Compound & Symmetry & System & Method & Remark & Result \\
\hline
TaTe$_{3}$(1 0 $\bar{1}$) slab & #11 & - & ML-r2SCAN+rVV10 & - & electron work function 4.80 eV \\
Eu$_{2}$Mn$_{4}$Co$_{11}$Au & #2 & - & ML-r²SCAN & - & shear modulus of elasticity 48.2 GPa \\
NaNi2SbTe2 & P63/mmc & neutral Ni vacancy, Ni-rich & ML-r2SCAN+rVV10 & - & energy of formation 0.69 eV \\
Sr$_{5}$GeP$_{2}$ & #15 & O-on-P substitution, in the growth limit that most favours this defect & ML-r2SCAN with HSE06 band edges & further charges may be stable & formation energy (E$_{F}$ = E$_{g}$/2) 1.10 eV \\
BaSrNiMo & R3m & - & ML-r2SCAN+rVV10 & - & free-carrier plasma frequency 2.39 eV \\
Al6Zn5Sn & Cmmm & - & ML-r²SCAN & - & free-carrier plasma frequency 9.13 eV \\
triclinic V$_3$Sr$_2$FrO$_{10}$ & P$\bar{1}$, #2 & - & ML-r²SCAN & - & electron effective mass 14.1 mₑ \\
Se$_{55}$Be$_{29}$Te$_{9}$Sb$_{7}$ glass & - & - & ML-r2SCAN+D3 & a learned potential made the glass & estimated bandgap energy with band tails omitted 1.80 eV \\
CsH (100) with a SrRuO$_{3}$ (100) overlayer & - & - & ML-r2SCAN+rVV10 & this method failed a lab check & ideal work of separation 1.07 J m-2 \\
Ca$_{2}$Au$_{3}$As & #69 & - & ML-r²SCAN & - & free-carrier plasma frequency 3.61 eV \\
NiSi$_{2}$ (111)–single-layer WSe$_{2}$ interface & - & - & ML-r2SCAN+rVV10 with HSE06 band edges & this method failed a lab check & Schottky barrier height for electrons 0.94 eV \\
Cu2MgTiSe2S2 & C2 & (100) surface, from the bulk band edges & ML-r²SCAN & - & valence band maximum below the vacuum level 5.27 eV \\